| Crystal | Symmetry | Theory | ε2 at 0.75 eV excluding the intraband (Drude) term |
|---|---|---|---|
| Au6 Ca1 Zn6 | Immm | ML-r²SCAN | 79 |
| Mn1 O4 Rh3 | Pm-3n | ML-r²SCAN | 19.4 |
| Ba2HgIn3 | Cm | ML-r²SCAN | 21.8 |
| Al2 Mg1 Zr8 | Immm | ML-r²SCAN | 59 |